Within ML-r2SCAN+U, AgPb2Mg2V3O12 in I41/acd is found to have a valence-band separation E_v1 − E_v2 within the VBM spin channel of 0.00 eV.
AgCrHfSe4 in P2/m was studied in ML-DFT-r2SCAN, where its valence-band separation E_v1 − E_v2 within the VBM spin channel equals 0.04 eV.
Within ML-r2SCAN+U, CsBa2LiMnF10 in P-1 is found to have a valence-band separation E_v1 − E_v2 within the VBM spin channel of 0.03 eV.
Within ML-r2SCAN+U, Ba5Gd8Mn4O21 in I4/m is found to have a valence-band separation E_v1 − E_v2 within the VBM spin channel of 0.01 eV.
EuHfSi2O7 in C2 was studied in ML-DFT-r2SCAN, where its valence-band separation E_v1 − E_v2 within the VBM spin channel equals 0.00 eV.
Within ML-r2SCAN+U, Ce3Cu2RuCl3O9 in P2/c is found to have a valence-band separation E_v1 − E_v2 within the VBM spin channel of 0.00 eV.
Within ML-DFT-r2SCAN, MnFeRh4S8 in F-43m is found to have a valence-band separation E_v1 − E_v2 within the VBM spin channel of 0.01 eV.
Within ML-DFT-r2SCAN, GdSc3U2N8 in P21/m is found to have a valence-band separation E_v1 − E_v2 within the VBM spin channel of 0.12 eV.
Within ML-r2SCAN+U, Fr3MoF6 in Fm-3m is found to have a valence-band separation E_v1 − E_v2 within the VBM spin channel of 0.01 eV.
Y6MnGe2Se14 in P3 was studied in ML-DFT-r2SCAN, where its valence-band separation E_v1 − E_v2 within the VBM spin channel equals 0.00 eV.
CaTi2VO6 in C2/c was studied in ML-r2SCAN+U, where its valence-band separation E_v1 − E_v2 within the VBM spin channel equals 0.01 eV.
CaMnCl4 in P2/c was studied in ML-r2SCAN+U+rVV10, where its valence-band separation E_v1 − E_v2 within the VBM spin channel equals 0.01 eV.
Cu4Ni2I3Cl9 in C2/m was studied in ML-r2SCAN+U+rVV10, where its valence-band separation E_v1 − E_v2 within the VBM spin channel equals 0.03 eV.
Within ML-r2SCAN+rVV10, AgCoInTe3 in Cm is found to have a valence-band separation E_v1 − E_v2 within the VBM spin channel of 0.15 eV.
SrIrO4 in Cmc2_1 was studied in ML-DFT-r2SCAN, where its valence-band separation E_v1 − E_v2 within the VBM spin channel equals 0.00 eV.
Na3UO4 in P2/c was studied in ML-r2SCAN+U, where its valence-band separation E_v1 − E_v2 within the VBM spin channel equals 0.87 eV.
CrAs2Te2O10 in P-1 was studied in ML-r2SCAN+U, where its valence-band separation E_v1 − E_v2 within the VBM spin channel equals 0.24 eV.
Within ML-r2SCAN+U, MnZr2Hf3(PO4)6 in P-1 is found to have a valence-band separation E_v1 − E_v2 within the VBM spin channel of 0.07 eV.
Within ML-r2SCAN+U, Li4PbNiO6 in C2 is found to have a valence-band separation E_v1 − E_v2 within the VBM spin channel of 0.07 eV.
Within ML-DFT-r2SCAN, TlCa2PrCu2O7 in P4/mmm is found to have a valence-band separation E_v1 − E_v2 within the VBM spin channel of 0.00 eV.
Within ML-DFT-r2SCAN, Ti3VAs6Pt2O28 in C222_1 is found to have a valence-band separation E_v1 − E_v2 within the VBM spin channel of 0.06 eV.
MgNiMo2O8 in P1 was studied in ML-r2SCAN+U, where its valence-band separation E_v1 − E_v2 within the VBM spin channel equals 0.05 eV.
CrPSe2Te2 in C2/m was studied in ML-r2SCAN+rVV10, where its valence-band separation E_v1 − E_v2 within the VBM spin channel equals 0.07 eV.
Within ML-r2SCAN+U, LaMnP5O12 in P1 is found to have a valence-band separation E_v1 − E_v2 within the VBM spin channel of 0.17 eV.